Surrogate-model predictions

P63/mmc Hf(10-10) on F-43m GaP(110) by ML-estimated r²SCAN+rVV10 (remark: this method failed a lab check: work of separation) -> work of separation per unit area 2.87 J m⁻²
YAg (110) (Pm-3m)/BaF2 (111) (Fm-3m) by ML-estimated r²SCAN+rVV10 (remark: this method failed a lab check: work of separation) -> work of separation per unit area 0.98 J m⁻²